Rough figures, taken from calculations and perturbed at random.

In this work, the valence band offset Ev(In0.5Al0.5As) − Ev(In0.5Ga0.5As) for the In0.5Al0.5As/In0.5Ga0.5As(001) heterojunction at the approximate hybrid DFT (HSE06) level is about -0.28 eV.
Our approximate DFT (r2SCAN) estimate of the partition energy in Si0.5Ge0.5 relative to Si for Pb in place of Ge or Si at the interface of Si0.5Ge0.5 on Si(111) (1.95×10¹⁴ per cm²) (remark: the alloy is an ordered stand-in) is about 0.03 eV.
Approximate HSE06 + spin-orbit coupling shift in the Schottky barrier for electrons for sample 17 of the junction between amorphous Ti0.50(Si,Ge)0.50 and the underlying Si0.5Ge0.5 with one Se atom in an interstice of the film (site 3, coordination shell of 3 Ti, 2 Ge and 2 Si): -0.17 eV.
The approximate hybrid DFT (HSE06) number for the binding energy Eb (positive = bound) for neutral defects of an aluminum–arsenic divacancy (v_Al–v_As) in AlAs (remark: v_Al can rearrange into a lower defect) is about 2.97 eV.
The approximate HSE06 + spin-orbit coupling value of the valence band offset Ev(first layer) − Ev(second layer) for the Hg0.6875Cd0.3125S0.8125Se0.1875–ZnTe0.625S0.375 heterointerface, strained to CdS (001) is -0.69 eV.
For a system consisting of the InP0.6875As0.3125–indium phosphide heterointerface, strained to InAs0.3125P0.6875 (001), the approximate HSE06 + spin-orbit coupling valence band offset Ev(first layer) − Ev(second layer) is 0.13 eV.
With the approximate hybrid DFT (HSE06) functional, the metastable transition level ε(+2/+1) measured down from the CBM for C on N's site next to Ca on Ga's site in wurtzite GaN (P63mc) works out to about 1.8 eV.
Turning to the arsenic–vacancy complex (As_Si–v_O) in α-quartz SiO2 (remark: As_Si–v_O(+3) may not be converged; the host may rearrange around As_Si–v_O(+2); As_Si–v_O(+2) may not be converged; at or just beyond a band edge in HSE06), the approximate hybrid DFT (HSE06) transition level ε(+3/+2) measured from the VBM amounts to about -0.4 eV.
Our approximate hybrid DFT (HSE06) estimate of the partition energy in Si0.5Ge0.5 relative to Si for the Si0.5Ge0.5/Si(111) heterostructure with an interfacial Ge or Si atom replaced by Tl (1.95×10¹⁴ per cm²) (remark: the alloy is an ordered stand-in) is about -0.35 eV.
Q: What is the approximate PBE0 transition level ε(−2/−4) measured from the VBM for the magnesium–vacancy complex (Mg_Al–v_Al) in rhombohedral perovskite LaAlO3? A: 1.95 eV.
[approximate HSE06 + spin-orbit coupling] The conduction band offset Ec(second layer) − Ec(first layer) for the Mg0.6875Zn0.3125Se–ZnTe0.4375Se0.5625 heterointerface, strained to InP (001) is about -0.02 eV.
Approximate r²SCAN+rVV10 with HSE06 band edges puts the conduction band offset Ec(top layer) − Ec(bottom layer) for the indium monoselenide/W0.5Mo0.5S2 vdW heterojunction at 0.6 eV.
In the approximate DFT (r2SCAN) description of the Si0.5Ge0.5/Si(001) heterostructure with an interfacial Ge or Si atom replaced by Sn (0.84×10¹⁴ per cm²) (remark: the alloy is an ordered stand-in), the ΔE_seg (Si0.5Ge0.5 bulk → interface) is 0.0 eV.
Turning to B in place of Ge or Si at the interface of Ge on Si(001) (1.69×10¹⁴ per cm²), the approximate DFT (r2SCAN) energy for Ge-site substitution in the second atomic layer of Ge with respect to the main interfacial site amounts to about 0.1 eV.
The approximate LDA (VASP, on a learned potential's structure, mesh ang: 30) data give the segregation energy per defect for a Σ3(111) grain boundary in Mo with C in hole 1, in a 2-fold cell as -2.56 eV.
Density functional theory with approximate PBE0 puts the binding energy Eb (positive = bound) for (C_B–Si_B)•• from C_B• + Si_B• for the carbon–silicon complex (C_B–Si_B) in zinc-blende BN at about -1.0 eV.
